Surrogate-model predictions

With estimated r²SCAN+rVV10, we obtain for R-3m Al4C3(0001) on Ima2 Ba2In2O5(100) a work of separation of 1.45 J/m². Calculations on TiC(100) [Fm$\bar{3}$m]/BiTi$_{8}$O$_{7}$(010) [Cmmm] with estimated r²SCAN+rVV10 yield a work of separation of 2.56 J/m². With estimated r²SCAN+rVV10, we obtain for Tm(0001) [P6$_{3}$/mmc]/Ta$_{2}$N(11$\bar{2}$$\bar{1}$) [P$\bar{3}$1m] a work of separation of 3.52 J/m². Calculations on W$_{2}$C(101) [Pbcn]/Ag(100) [Fm$\bar{3}$m] with estimated r²SCAN+rVV10 yield a work of separation of 2.71 J/m². With estimated r²SCAN+rVV10, we obtain for Ru$_{2}$Si(001) [Pnma]/KPrO$_{2}$(10$\bar{1}$4) [R$\bar{3}$m] (remark: this method failed a lab check: work of separation) a work of separation of 1 J/m². With estimated r²SCAN+rVV10, we obtain for Pm-3m MgAg(110) on C2/c SrAl4O7(001) (remark: this method failed a lab check: work of separation) a work of separation of 1.41 J/m². Calculations on Nb(100) [Im$\bar{3}$m]/NbB(010) [Cmcm] with estimated r²SCAN+rVV10 yield a work of separation of 6.47 J/m². With estimated r²SCAN+rVV10, we obtain for P42/mnm RuO2(110) on Pm-3m TiRe(111) a work of separation of 4.81 J/m². Calculations on Pm-3m MgPd(110) on P212121 Ag2SiO3(011) with estimated r²SCAN+rVV10 (remark: this method failed a lab check: work of separation) yield a work of separation of 2.19 J/m². Calculations on SiTe$_{2}$(0001) [P$\bar{3}$m1]/InF$_{3}$(01$\bar{1}$2) [R$\bar{3}$c] with estimated r²SCAN+rVV10 (remark: this method failed a lab check: work of separation) yield a work of separation of 0.22 J/m². Calculations on Be(0001) [P6$_{3}$/mmc]/BiOI(001) [P4/nmm] with estimated r²SCAN+rVV10 (remark: this method failed a lab check: work of separation) yield a work of separation of 0.17 J/m². Calculations on Pm-3m SrTl(100) on Fm-3m SrS(100) with estimated r²SCAN+rVV10 (remark: this method failed a lab check: work of separation) yield a work of separation of 0.56 J/m². With estimated r²SCAN+rVV10, we obtain for Ca(110) [Fm$\bar{3}$m]/LaPd$_{3}$(100) [Pm$\bar{3}$m] a work of separation of 3.04 J/m². Calculations on TiGe$_{2}$(001) [Fddd]/SiO$_{2}$(101) [I$\bar{4}$2d] with estimated r²SCAN+rVV10 (remark: this method failed a lab check: work of separation) yield a work of separation of 2.06 J/m². Calculations on CuAl(10$\bar{1}$) [C2/m]/PbClF(001) [P4/nmm] with estimated r²SCAN+rVV10 (remark: this method failed a lab check: work of separation) yield a work of separation of 0.46 J/m². Calculations on Cr$_{5}$B$_{3}$(001) [I4/mcm]/LuIr$_{2}$(100) [Fd$\bar{3}$m] with estimated r²SCAN+rVV10 yield a work of separation of 5.18 J/m².